Crystal	Symmetry	System	Theory	Remark	Result
Yb4OCl6	P63mc	-	ML-r2SCAN+U, without spin-orbit coupling, averaged at 300 K, over all directions	-	mean hole effective mass mh* 39 m₀
cubic Fe2GaSi	Fm-3m, no. 225	silicon diffusion via vacancies, path: the easiest	ML-r2SCAN on a learned potential's paths	-	migration barrier Em 1.65 eV
monoclinic K2LiSi4As5Te2	Cc, no. 9	sulfur incorporated on the tellurium sublattice, in the growth that favours it most	ML-r2SCAN+rVV10 with HSE06 band edges	further charges may be stable	E_form (EF at midgap) 0.06 eV
Ta2Se on top of H-terminated diamond(111)	-	-	ML-r2SCAN	-	interface energy E_int -0.56 J/m²
amorphous Se48Ga5Si42Te5	-	-	ML-r2SCAN+D3	a learned potential made the glass	estimated band gap excluding tail states 1.85 eV
a-Se45Ge22Sb21Sn12	-	-	ML-r2SCAN+rVV10	a learned potential made the glass	mass density (ρ) 5.30 g cm⁻³
monoclinic GeB2As4O11	C2, no. 5	-	ML-HSE06	-	static dielectric constant ε0 5.42
tetragonal Zr4FeAg3	P4/mmm, no. 123	-	ML-r2SCAN	-	compression modulus 112 GPa
I4/mmm Sr2TiO4(110) covered by Fm-3m Mg2Si(111)	-	-	ML-r2SCAN+rVV10 with HSE06 band edges	-	hole barrier from Mg2Si into Sr2TiO4 3.34 eV
rhombohedral magnesium tellurite	R-3, no. 148	-	ML-r2SCAN	-	hole eff. mass 2.02 m₀
SiGe (Ge fraction 0.0625)/Si heterostructure (substrate: Si0.25Ge0.75(001))	-	-	ML-HSE06+SOC	this method failed a lab check	hole barrier from Si0.9375Ge0.0625 into Si 0.03 eV
hexagonal Ba4Mg2RhCu	P-6m2, no. 187	(0001) face	ML-r2SCAN+rVV10	-	γ_surf 0.28 J/m²
a-Ta2O5-Sc2O3-TiO2-La2O3 (30.5 mol% TiO2, 23.7 mol% Sc2O3 and 5.1 mol% La2O3, balance Ta2O5)	-	-	ML-r2SCAN+rVV10	a learned potential made the glass	per-atom formation energy -3.34 eV/atom
a-P47Co27W26	-	-	ML-r2SCAN	a learned potential made the glass	per-atom formation energy -0.19 eV/atom
tetragonal Mg3Zr15V4Fe8	P4/mmm, no. 123	-	ML-r2SCAN	-	formation energy per atom -0.02 eV/atom
Zn0.5625Mg0.4375S0.3125Se0.6875/AlPSb (Sb fraction 0.3125) heterostructure (substrate: GaAs(001))	-	-	ML-HSE06+SOC	this method failed a lab check	electron barrier from Zn0.5625Mg0.4375S0.3125Se0.6875 into AlP0.6875Sb0.3125 -0.12 eV